# Machine-learning estimates for possibly hypothetical materials

We ran ML-r2SCAN+rVV10 on a-SiH (atomic ratio Si:H = 54:46, density 1.891 g/cm³) (remark: a learned potential made the glass) and found that its formation energy is 0.18 eV/atom.

When a La-on-Ca substitution (La_{Ca}) in CaCoSi₂O₆ pyroxene is calculated with an ML model of the study of a defect (r2SCAN+rVV10, against HSE06's band edges) (remark: further charges may be stable), the defect's formation energy in mid-gap, under the growth that favours it is 0.57 eV.

When La0.5Bi0.5Sc0.75In0.25O3/Sr0.5Pb0.5TiO3 on CaTiO3(001) is calculated with an ML model of a dielectric-dependent hybrid+SOC (remark: this method failed a lab check), the hole barrier from the first layer into the second is -0.21 eV.

When the Al(001)/ZnO(10−10) interface is calculated with ML-r2SCAN+rVV10 with HSE06 band edges, the electron barrier is -0.40 eV.

We ran ML-r2SCAN with HSE06 band edges on PtZn/Si(001), with Pt segregation (remark: this method failed a lab check) and found that its electron barrier is 0.66 eV.

We ran ML-r2SCAN meta-GGA on intermetallic Ca₂AgMg₃Sn₄ (space group P-4m2, no. 115) and found that its shear modulus is 17.5 GPa.

When the In₀.₅Ga₀.₅P/In₀.₇₅Al₀.₂₅P heterojunction grown on GaAs(110) is calculated with ML-HSE06+SOC (remark: this method failed a lab check), the hole barrier from the first layer into the second is -0.01 eV.

We ran ML-r2SCAN+rVV10 on a-Si₀.₇₅Sr₀.₂₁Y₀.₀₄Ox (remark: a learned potential made the glass) and found that its density is 2.92 g/cm³.

When amorphous Fe59Zr24Al10Ge7 oxide is calculated with ML-r2SCAN+rVV10 (remark: a learned potential made the glass), the formation energy is -2.63 eV/atom.

When titanium copper nitride (Ti₃CuN) (space group Cmcm, no. 63) is calculated with ML-r2SCAN meta-GGA, the shear modulus is 95 GPa.

When copper beryllium oxide (Cu₂BeO₃) (space group C2, no. 5) is calculated with ML-r2SCAN+U, the predicted band gap is 1.20 eV.

When C₁₄H₁₂O₄Se (space group C2, no. 5) is calculated with ML-r2SCAN+rVV10, the predicted band gap is 3.15 eV.

When the Hg₀.₀₆₂₅Mg₀.₉₃₇₅Se₀.₆₂₅Te₀.₃₇₅/In₀.₀₆₂₅Al₀.₉₃₇₅Sb heterojunction grown on In₀.₂₅Al₀.₇₅Sb(001) is calculated with ML-HSE06+SOC (remark: this method failed a lab check), the hole barrier from the first layer into the second is -1.37 eV.

When calcium magnesium arsenide (Ca₂MgAs₂) (space group Ibam, no. 72) is calculated with ML-r2SCAN+rVV10, the mean lattice thermal conductivity with one isotope of each element at 300 K by the Boltzmann equation in r2SCAN is 2.66 W/(m K).

When a Nb₂CS₂ contact to ML Bi₂Se₃ is calculated with ML-r2SCAN+rVV10 with HSE06 band edges (remark: this method failed a lab check), the electron barrier is 0.17 eV.

We ran ML-r2SCAN+rVV10 on a-As₀.₅₇Se₀.₂₈Ge₀.₁₅ (remark: a learned potential made the glass) and found that its density is 4.62 g/cm³.